Ba₄Ru₂MoO₁₂ (R3m) was studied in ML-HSE06, where its estimated energy gap equals 2.2 eV. Within ML-HSE06, C₄H₁₆Cl₄CuN₂O₂ (C2/c) is found to have an estimated energy gap of 3.1 eV. Within ML-HSE06, Cs₂MnV₂O₆I₂ (P3m1) is found to have an estimated energy gap of 2.7 eV. AgAu2MgO2(SeO4)2 (P1) was studied in ML-HSE06, where its estimated energy gap equals 1.6 eV. Within ML-HSE06, KNa₁₁BiP₃O₁₆ (P1) is found to have an estimated energy gap of 4.2 eV. Within ML-HSE06, Pb₁₆AgSc₁₅O₄₈ (I4mm) is found to have an estimated energy gap of 1.3 eV. Within ML-HSE06, Mn₂Tl₂CuNiS₄ (P-42m) is found to have an estimated energy gap of 0.8 eV. Within ML-DD-r2SCANH with spin-orbit coupling, HgTcF6 (C2/m) is found to have an estimated energy gap of 5.2 eV. Within ML-HSE06, Cu₄TiSe₄ (P-43m) is found to have an estimated energy gap of 2.2 eV. Within ML-PBE0, Ca₃Al₂Ge₃O₁₂ (P-1) is found to have an estimated energy gap of 6.4 eV. Rb₂PS₃F (P3m1) was studied in ML-HSE06, where its estimated energy gap equals 3.6 eV. Within ML-HSE06, Ta₄₈Ge₁₅S (P1) is found to have an estimated energy gap of 0.0 eV.